## C15H9NO3 (space group P-1)
ML-HSE06 with spin-orbit coupling where it matters, over all directions results
electron effective mass: 5.6 m₀

## Ge₂P₂Se₆ (201̄) (space group No. 14)
ML-r2SCAN+D4 results
IP: 5.65 eV

## InSe(0001) (P6̄m2) with a BaTe(100) overlayer
ML-r2SCAN+rVV10 with HSE06 band edges results
hole barrier from BaTe into InSe: 0.93 eV

## ordered ZnSn₀.₅Ge₀.₅N₂ (space group No. 31), Ge and Sn on each other's sites, charge: 0
ML-DFT (r2SCAN) results
formation energy of a close antisite pair: 0.00 eV

## MgAgAu14 (space group P4/mmm), (103) surface
ML-r2SCAN+rVV10 results
E_vac − E_F: 5.02 eV

## dizirconium silicide (112) (space group No. 139)
an ML model of the study of adsorption in HSE06+D4 (starting from r2SCAN's structures) results
ΔE_ads of O (HSE06-D4): -3.31 eV

## ScW4O12 (space group C2/m)
ML-r2SCAN+U results
estimated band gap: 0.00 eV

## amorphous Hf0.6Nb0.4O2.2 on 4H-SiC
ML-r2SCAN with hybrid band edges results
remark: a learned potential made the glass; this method failed a lab check
electron barrier from 4H-SiC into Hf₀.₆Nb₀.₄O₂.₂: 0.10 eV